Ba2CoIO6 (P21/c) by ML-DFT-HSE06 -> high-frequency relative permittivity 4.1
TiAl on 6H-SiC(0001) by ML-r2SCAN with HSE06 band edges (remark: this method failed a lab check) -> n-SBH 0.7 eV
Fdd2 Ag2O3(010) on P63/mmc Hf(10-10) by ML-r2SCAN+rVV10 (remark: this method failed a lab check) -> work of interfacial separation 7.0 J/m²
VZnNdO₅(010) surface (P2₁/c), from the bulk band edges by ML-DFT-HSE06 (remark: 4f levels left out) -> IP 8.1 eV
Fm-3m SrO(100) on Pbcn CaB2O4(001) by ML-r2SCAN+rVV10 with HSE06 band edges -> valence band offset ΔEv (positive if lower in CaB₂O₄) 1.7 eV
inverse perovskite Sr₃GeO (Pnma) by ML-r2SCAN+rVV10 (remark: without LO-TO splitting) -> highest Γ-point phonon frequency 365 cm⁻¹
Ge₀.₃₄Te₀.₆₆ glass by an ML model of a learned potential -> density ρ 5.3 g/cm3
VMg₂Hf₂Si (R3̄m) by ML-DFT-r2SCAN -> shear elastic modulus 49 GPa
junction between SiGe (Ge content 90.625%) and SiGe (Ge content 31.25%) on Si₀.₉₃₇₅Sn₀.₀₆₂₅(001) by ML-HSE06 with spin–orbit coupling (remark: this method failed a lab check) -> valence band offset ΔEv (positive if lower in Si₀.₆₈₇₅Ge₀.₃₁₂₅) 0.6 eV
junction between ZnCdSe (Zn content 18.75%) and InAsP (P content 81.25%) on GaAs(001) by ML-HSE06 with spin–orbit coupling (remark: this method failed a lab check) -> valence band offset ΔEv (positive if lower in InAs₀.₁₈₇₅P₀.₈₁₂₅) -0.4 eV
ZrIr₂ on c-BN(110) by ML-r2SCAN with HSE06 band edges (remark: this method failed a lab check) -> n-SBH 2.9 eV
CaSi2O5 (P-1), C on O's site by ML-DFT-HSE06 (remark: further charges may be stable) -> (0/1-) level relative to the valence band maximum 3.4 eV